Estimates, from a fitted model

For each compound: ML-estimated band gap [eV]; ML-estimated enthalpy of formation [eV per atom]; ML-estimated low-frequency dielectric constant; ML-estimated fusion temperature [K]
Ga0.32Al0.68P (F-43m, no. 216) = 2.43 -0.71 10 2000
HgN = 1.27 0.51 15 700
BeFe2O4 = 2.02 -2.08 16 1700
S0.1Se0.9 = 1.96 0.01 11 470
Sc1.3B0.7Te3 = 0.62 -0.87 18 1200
Cs4BiP3Se7 = 1.51 -0.79 10 890
Te2Sb2S3Ge2 = 0.95 -0.27 53 830
Rb2Te0.97Ge0.03I6 = 1.37 -0.82 9 790
CsSbSe6 = 1.60 -0.42 13 710
Sn0.14Ca0.86Se = 2.57 -1.97 15 1800
Lu5Ga0.4In0.6S9 = 2.70 -2.00 13 1700
Ca2Cu2B4O10 = 2.99 -2.49 7.8 1500
Cs2DyK1.8Cu1.2Te4 = 1.95 -1.21 9 1200
VBiNiO5 = 1.98 -1.78 14 1400
SrAg0.95Au0.05As = 0.57 -0.82 21 1400
KCa2PO4 (Pbam, no. 55) = 5.70 -2.96 10 1600